Surrogate-model predictions for possibly hypothetical materials.

[ML-r2SCAN meta-GGA] Ca2Pb [P63/mmc], (10-10) surface: surface energy = 0.7 J/m²
[ML-r2SCAN with HSE06's shift] amorphous Nb64Ti31Si5 oxide (remark: a learned potential made the glass; this method failed a lab check): estimated Tauc gap = 4.1 eV
[ML-r2SCAN meta-GGA] Cr2N3Zr2 [C2/m, #12], neutral N vacancy, in the nitrogen-rich limit: formation energy = 3.0 eV
[ML-r2SCAN+rVV10] NiAl(110) on BeO(11−20) (wurtzite structure) (remark: this method failed a lab check): work of separation = 0.6 J/m²
[ML-r2SCAN meta-GGA] Ca4S3 [R-3, #148]: estimated band gap = 0.0 eV
[an ML model of a learned potential] amorphous Si52Ca25Sr23 oxynitride with 37% N: density = 3.4 g/cm³
[ML-r2SCAN+rVV10 with HSE06 band edges] Fm-3m Al(111) on R-3m Bi2GeTe4(0001) (remark: this method failed a lab check): electron barrier = -0.5 eV
[ML-r2SCAN+rVV10 with HSE06 band edges] monolayer ZrSe3 on Cd(0001) (remark: this method failed a lab check): electron barrier = 0.4 eV
[ML-r2SCAN+rVV10] bilayer In2Se5 (remark: this method failed a lab check): work of separation = 0.32 J/m²
[ML-r2SCAN meta-GGA] HfO4Sn [I-4, #82]: electron effective mass = 0.6 electron masses
[ML-r2SCAN meta-GGA] amorphous SiO2/HfO2 interface modified by an oxide layer of 50 at.% Al and 50 at.% Mg on a cation basis (remark: a learned potential made the glass; this method failed a lab check; the HfO2 is largely crystalline): threshold shift = -0.13 V
[ML-r2SCAN meta-GGA] Ag3F3La6O16Si2 [P2/m, #10]: shear modulus = 43 GPa